Approximate values from a learned model

Calculations on Sr2Ir4InSi3 (space group P-4m2) with ML-r2SCAN yield a stiffness coefficient c33 of 205 GPa.